Estimates for ideal, clean interfaces

Pm-3m LaB6(111) on P63/mmc Ti3SiC2(0001) | ML-r2SCAN+rVV10 | work of separation (WoS): 3.6 J m⁻²
PdAs₂(100) on a Ta₄AlC₃(0001) substrate | ML-r2SCAN+rVV10 | work of separation (WoS): 3.29 J m⁻²
Po(100) on a W₂C(111) substrate | ML-r2SCAN+rVV10 | work of separation (WoS): 2.28 J m⁻²
ScRh₃(111) on a Cr₂AlC(0001) substrate | ML-r2SCAN+rVV10 | work of separation (WoS): 5.46 J m⁻²
As₂Te₃(001) on a monoclinic ZrO₂(110) substrate | ML-r2SCAN+rVV10 | work of separation (WoS): 0.62 J m⁻²
TmTl(100) on a SrSn(010) substrate | ML-r2SCAN+rVV10 | work of separation (WoS): 1.3 J m⁻²
Pmmn TaNi3(010) on R-3m RbTbSe2(0001) | ML-r2SCAN+rVV10 (remark: this method failed a lab check: work of separation) | work of separation (WoS): 0.61 J m⁻²
Pm-3m ZrIr3(100) on P63/mmc Co(0001) | ML-r2SCAN+rVV10 | work of separation (WoS): 4.61 J m⁻²
V₆Si₅(010) on a NbAu₂(101̄0) substrate | ML-r2SCAN+rVV10 | work of separation (WoS): 4.43 J m⁻²
LuRh₂(110) on a WP₂(021) substrate | ML-r2SCAN+rVV10 | work of separation (WoS): 4.02 J m⁻²
Im-3m V(110) on P4/mmm NbIr(101) | ML-r2SCAN+rVV10 | work of separation (WoS): 5.48 J m⁻²
P6/mmm NbAu2(10-11) on Fm-3m Au(110) | ML-r2SCAN+rVV10 | work of separation (WoS): 2.7 J m⁻²